Within ML-r2SCAN, Ta2RhAu6 (space group C2/m) is found to have an interband ε2 (2 eV) of 23.6.